Approximate values from a learned model for known or invented materials:

compound; symmetry; theory; estimated band gap Eg [eV]
Cs4Zn12Hg5S19; Fmm2; ML-r2SCAN+rVV10; 1.77
AsPd8Ag2; C2/m; ML-r2SCAN meta-GGA; 0.00